Estimates, from a fitted model

# ML-estimated volume per atom [Å³]; ML-estimated compression modulus [GPa]; ML-estimated hardness [GPa]
OsFe | 12.75 299 5.5
Gd2CuN8O16 | 13.45 25.9 2.23
Ba0.1Sr6.9Au3 | 38.5 23.4 0.95
Ce10Fe5Cl4 | 25.4 42.8 2.14
KH7N5O2 | 9.77 16.0 0.67
Ba(AlH)2 | 18.56 37.7 3.30
LaScSi | 25.2 63 3.73
MnSiH5Br3O5 | 14.96 25.8 1.62
Pr2Br3N | 26.9 39.7 2.04
Tb2SbH4SBr3 | 21.1 24.2 1.77
ErKPO4F (C2/m, no. 12) | 13.67 73 4.38
Ag2FeSiSe4 | 23.5 54 1.96
Li2ZrFe2Mo6O24 | 14.34 65 4.95
Te5H8F4N2O | 14.62 17.7 1.05
Al6Fe3MoSe14 | 22.9 40.0 2.98
KLi2BiF6 | 13.24 42.2 1.72
Tb3GaSe6 | 25.3 64 3.58
Fe2S4ClO12 | 13.93 38.5 3.81
SrNi3Sb2O (I4mm, no. 107) | 17.76 82 4.80
H12TeC2SN2Br3 | 13.75 12.3 0.99
Gd5As4 | 25.2 78 3.96
PrLaS2O | 21.7 85 3.87
CsBi0.4Sb0.6Te2 | 40.4 21.4 0.75
Zn3H8N22 | 11.14 18.6 1.98